Estimated by a model fitted to DFT

{"formula": "molybdenite (MoS2)", "sg": "P63/mmc", "case": "complex of a Sn atom occupying a Mo lattice site and a Na atom occupying a Mo lattice site", "xc": "ML-HSE06", "remark": "shallow levels aren't counted", "E_c − ε(-3/-2) [eV]": 0.37}
{"formula": "Ga1 P1", "case": "complex of an interstitial F atom and a C atom occupying a Ga lattice site", "xc": "estimated HSE06", "remark": "shallow levels aren't counted", "E_c − ε(+1/+2) [eV]": 2.06}
{"formula": "2H-WS2", "sg": "P63/mmc", "case": "Li on W's site next to Zr on W's site", "xc": "ML-predicted HSE06", "remark": "shallow levels aren't counted", "E_c − ε(-1/0) [eV]": 1.45}
{"formula": "β-Si3N4", "sg": "P63/m", "case": "complex of a La atom occupying a Si lattice site and an In atom occupying a Si lattice site", "xc": "surrogate HSE06", "remark": "shallow levels aren't counted", "E_c − ε(-1/0) [eV]": 4.72}